Compound & Space group & Case & Method & Remark & Result \\
\hline
Ru$_7$B$_3$(0001) [P6$_3$mc]/MoSe$_2$(0001) [P6$_3$/mmc] & - & - & ML-r2SCAN+rVV10 & this method failed a lab check & W$_{sep}$ 1.61 J m-2 \\
(10$\bar{1}$1) Sc$_6$PdTe$_2$ surface & P$\bar{6}$2m & - & ML-r²SCAN & - & surface energy 1.02 J m-2 \\
Zn$_x$Cd$_{1-x}$Te (x = 0.6875)/MgS interface, pseudomorphic on CdTe(001) & - & - & ML-HSE06 with spin–orbit coupling & this method failed a lab check & hole barrier from Zn$_{0.6875}$Cd$_{0.3125}$Te into MgS 1.76 eV \\
(116) Zr$_3$NbTc$_4$ surface & I4/mmm & - & ML-r²SCAN & - & surface energy 2.65 J m-2 \\
Mn6Cr5Pd10S8 & P2/m & - & ML-r²SCAN & - & bare plasma frequency ω$_{pl}$ 1.79 eV \\
BiGaTe$_2$ & R3m & Ga vacancy (V$_{\mathrm{Ga}}$) diffusion, ion charge: 2, path: the easiest & ML-r2SCAN on a learned potential's paths & - & migration barrier 0.91 eV \\
(10$\bar{1}$2) RuTi$_3$ surface & P6$_3$/mmc & - & ML-RPBE & - & ΔE_H (RPBE) -0.91 eV \\
Li$_6$SbAs & I4$_1$/amd & - & ML-r²SCAN & - & static dielectric constant ε$_0$ 16.8 \\
Ta & Im-3m & dilute W solute & ML-r²SCAN & - & enthalpy of solution from the pure element -0.17 eV \\
BaCaS$_2$ & Ima2 & S vacancy (V$_{\mathrm{S}}$) diffusion, ion charge: -2, path: the easiest & ML-r2SCAN+rVV10 on a learned potential's paths & - & migration barrier 1.29 eV \\
Mn2CdSiTeSe3 & Cm & Mn migration by the vacancy mechanism, charge: 1, path: the easiest & ML-r2SCAN on a learned potential's paths & - & migration barrier 0.75 eV \\
La$_2$Tl & Pnma & - & ML-r²SCAN & without LO-TO splitting & ω$_{max}$(Γ) 120 cm^-1 \\